Surrogate-model predictions for possibly hypothetical materials.

We ran ML-r²SCAN on a Co3Cd gate electrode on a-Al2O3 (remark: a learned potential made the glass) and found that its unrelaxed work of separation is 0.67 J/m^2. When a Ni3Lu gate electrode on a-HfSiO4 is calculated with ML-r²SCAN (remark: a learned potential made the glass), the unrelaxed work of separation is 1.91 J/m^2. When crystalline Lu3Nb on amorphous HfO2 is calculated with ML-r²SCAN (remark: a learned potential made the glass), the unrelaxed work of separation is 4.42 J/m^2. When an Al3Os gate electrode on a-Al2O3 is calculated with ML-r²SCAN (remark: a learned potential made the glass), the unrelaxed work of separation is 1.77 J/m^2. We ran ML-r²SCAN on largely disordered RuCo on amorphous ZrO2 (remark: a learned potential made the glass) and found that its unrelaxed work of separation is 2.08 J/m^2. We ran ML-r²SCAN on a crystalline Ru3Mo gate electrode on a-HfO2, with 2 O/nm² at the interface (remark: a learned potential made the glass) and found that its unrelaxed work of separation is 2.20 J/m^2. When a Rh3Ir gate electrode on a-ZrO2, with 4.5 O/nm² at the interface is calculated with ML-r²SCAN (remark: a learned potential made the glass), the unrelaxed work of separation is 2.12 J/m^2. When a crystalline Ta3YN4 gate electrode on a-Al2O3, with 7 O/nm² at the interface is calculated with ML-r²SCAN (remark: a learned potential made the glass), the unrelaxed work of separation is 3.84 J/m^2.